Calculated results with some random noise added

Formula; Symmetry; System; Theory; Migration barrier (within the (0 0 1) plane) [eV]
AlN; P63mc; C migration by the vacancy mechanism, wurtzite, on N's site, paired with a vacancy of N, charge 0; approximate r2SCAN; 4.94